Calculated results with some random noise added

formula	space group	case	method	remark	result
HfZrO4	Pc	Y on Hf's site next to Y on Zr's site, an ordered alloy	approximate HSE06 hybrid DFT	the host may rearrange around Y_Hf–Y_Zr(+1); the host may rearrange around Y_Hf(+1)	binding energy (positive if they attract) (Y_Hf(+1) + Y_Zr(0) → Y_Hf–Y_Zr(+1)) 0.56 eV
GaN	-	F_N–F_N pair	approximate HSE06 hybrid DFT	-	binding energy (positive if they attract) (F_N(0) + F_N(0) → F_N–F_N(0)) 1.17 eV